Machine-learning estimates, not calculations

## rhombohedral PdCoO2(0001) deposited on rhombohedral ZnPtF6(01-12)
surrogate r2SCAN+rVV10 results
remark: this method failed a lab check: work of separation
work of interfacial separation: 1.51 J/m2

## CsCl-type TiRe(111) deposited on orthorhombic Ni3B(010)
surrogate r2SCAN+rVV10 results
work of interfacial separation: 5.6 J/m2

## tetragonal CuGaS2(101) deposited on cubic Si(110)
surrogate r2SCAN+rVV10 results
work of interfacial separation: 1.54 J/m2

## P63/mmc Zn(0001) on R-3m NaRhO2(0001)
surrogate r2SCAN+rVV10 results
remark: this method failed a lab check: work of separation
work of interfacial separation: 0.74 J/m2

## orthorhombic BaCO3(100) deposited on high-temperature BaSiO3(001)
surrogate r2SCAN+rVV10 results
work of interfacial separation: 0.7 J/m2

## Pnma Ni2Si(100) on I41md NbAs(001)
surrogate r2SCAN+rVV10 results
work of interfacial separation: 4.29 J/m2

## α-Tl(0001) deposited on L12 ScRh3(111)
surrogate r2SCAN+rVV10 results
work of interfacial separation: 2.21 J/m2

## Al3Sc(111)/Ti-ended Ti2SC(0001)
surrogate r2SCAN+rVV10 results
remark: this method has passed no lab check, and failed one on pairs that react
work of separation (WoS): 3.49 J/m2

## I4/mmm TiH2(101) on P63mc GaN(10-10)
surrogate r2SCAN+rVV10 results
remark: this method failed a lab check: work of separation
work of interfacial separation: 2.53 J/m2

## Re(0001)/Ni2Si(100)
surrogate r2SCAN+rVV10 results
remark: this method has passed no lab check, and failed one on pairs that react
work of separation (WoS): 4.44 J/m2

## P63/mmc PdTe(10-10) on P63/mmc YSF(0001)
surrogate r2SCAN+rVV10 results
remark: this method failed a lab check: work of separation
work of interfacial separation: 0.27 J/m2

## orthorhombic CdP2(100) deposited on cubic NaF(100)
surrogate r2SCAN+rVV10 results
work of interfacial separation: 0.29 J/m2